Estimated by a model fitted to DFT

* cubic yttrium sesquioxide in Ia-3, phosphorus incorporated on the yttrium sublattice adjacent to zinc incorporated on the yttrium sublattice: estimated hybrid DFT (HSE06) binding energy (positive if they attract) (between neutral defects) 2.98 eV
* α-quartz silicon(IV) oxide, gallium incorporated on the oxygen sublattice adjacent to interstitial carbon: ML-predicted hybrid DFT (HSE06) binding energy (positive if they attract) (Ga_O(0) + C_i(0) → Ga_O–C_i(0)) 3.6 eV
* InGaZnO4 in P2/m, Fe on In's site next to interstitial Na, an ordered alloy: ML-estimated hybrid DFT (HSE06) (remark: shallow levels aren't counted) transition level above valence band (+1/0) 2.05 eV
* hexagonal gallium mononitride, manganese incorporated on the gallium sublattice adjacent to interstitial sodium: ML-hybrid DFT (HSE06) binding energy (positive if they attract) (Mn_Ga(+1) + Na_i(+1) → Mn_Ga–Na_i(+2)) -0.22 eV
* beta-gallium sesquioxide in C2/m, chlorine incorporated on the oxygen sublattice adjacent to tantalum incorporated on the gallium sublattice: ML-predicted hybrid DFT (HSE06) binding energy (positive if they attract) (Cl_O(+1) + Ta_Ga(+2) → Cl_O–Ta_Ga(+3)) -1.13 eV
* monoclinic zirconium(IV) oxide in P21/c, aluminum incorporated on the zirconium sublattice adjacent to interstitial carbon: ML-predicted hybrid DFT (HSE06) binding energy (positive if they attract) (Al_Zr(-1) + C_i(-2) → Al_Zr–C_i(-3)) 0.14 eV
* cadmium(II) telluride in F-43m, cadmium-vacancy-assisted migration of cadmium-site tungsten, zinc-blende, singly negative: ML-predicted DFT (r2SCAN) migration barrier 1.79 eV
* 4H-SiC in P63mc, B on C's site next to interstitial Mn: ML-estimated hybrid DFT (HSE06) binding energy (positive if they attract) (B_C(-1) + Mn_i(+2) → B_C–Mn_i(+1)) 1.95 eV
* Si in Fd-3m, Cd migration by the vacancy mechanism, diamond-cubic, on Si's site, paired with a vacancy of Si, charge -1: ML-DFT (r2SCAN) migration barrier 1.74 eV
* α-aluminum(III) oxide in R-3c, germanium incorporated on the aluminum sublattice adjacent to strontium incorporated on the aluminum sublattice: estimated hybrid DFT (HSE06) binding energy (positive if they attract) (Ge_Al(+1) + Sr_Al(0) → Ge_Al–Sr_Al(+1)) 0.41 eV
* hafnium(IV) oxide in Pca21, indium incorporated on the hafnium sublattice adjacent to lutetium incorporated on the hafnium sublattice: ML-estimated hybrid DFT (HSE06) binding energy (positive if they attract) (In_Hf(-1) + Lu_Hf(-1) → In_Hf–Lu_Hf(-2)) -0.15 eV
* cubic gallium monoarsenide, cadmium incorporated on the gallium sublattice adjacent to zinc incorporated on the gallium sublattice: ML-hybrid DFT (HSE06) binding energy (positive if they attract) (Cd_Ga(-1) + Zn_Ga(-1) → Cd_Ga–Zn_Ga(-2)) -0.3 eV
* scandium sesquioxide in Ia-3, oxygen-vacancy-assisted migration of oxygen-site sulfur, bixbyite, net charge 0: ML-predicted DFT (r2SCAN) migration barrier 3.07 eV
* molybdenite (moly disulfide) in P63/mmc, gallium incorporated on the molybdenum sublattice adjacent to oxygen incorporated on the sulfur sublattice: ML-hybrid DFT (HSE06) binding energy (positive if they attract) (Ga_Mo(-3) + O_S(0) → Ga_Mo–O_S(-3)) 0.21 eV
* beta-Si3N4 in P63/m, Mg on Si's site next to Zn on Si's site: surrogate hybrid DFT (HSE06) binding energy (positive if they attract) (Mg_Si(-1) + Zn_Si(0) → Mg_Si–Zn_Si(-1)) 0.72 eV
* lithium metatantalate in R3c, germanium hopping between interstitial positions, rhombohedral, doubly negative: ML-predicted DFT (r2SCAN) migration barrier 0.98 eV